compound, symmetry, method, bulk modulus K [GPa]
SrNiGe2, Cmcm, ML-PBEsol, 80
NbAlC2, P63/mmc, ML-r²SCAN, 240
Sc2Ni3CoSi4, P-4m2, ML-r²SCAN, 159
Rb4HgVTaO4F8, P21/m, ML-r2SCAN+rVV10, 38
LaCuAu2, P4/mmm, ML-r²SCAN, 90
Ge17As2Se5, P1, ML-r2SCAN+rVV10, 41
TlBeBr3, C2/m, ML-r2SCAN+rVV10, 18
C16H13NO4, C2/m, ML-r2SCAN+rVV10, 14
ZnIn14Sn, P4/mmm, ML-r²SCAN, 42
Mn8AsP7O32, Pnma, ML-r²SCAN, 106
Ni2FeTe4, C2/m, ML-r²SCAN, 60
Ba3In9Ag7Au8, P4/mmm, ML-r²SCAN, 70
Nb2PtZn, P-31m, ML-r²SCAN, 194
BaFeCo4MoP4, P-42m, ML-r²SCAN, 115
Pt2RuTl, P4/mmm, ML-r²SCAN, 183
K2Co(SeO4)2·2H2O, P-1, ML-r2SCAN+U, 34
TiTa2O7, C2/m, ML-r2SCAN+U, 192
TiCr2GaC2, P63/mmc, ML-r²SCAN, 168
Mg11Co4Al9, Cmmm, ML-r2SCAN+rVV10, 70
Y3Hf2Zn4N3, P63/mmc, ML-r²SCAN, 119
NbVMo14W48, Fm-3m, ML-r²SCAN, 310
NiTi2O5, Cmcm, ML-r2SCAN+U, 185
Sr6Y2V3SbO18, P21/c, ML-r²SCAN, 115
V2Co3W5, P4/mmm, ML-r²SCAN, 266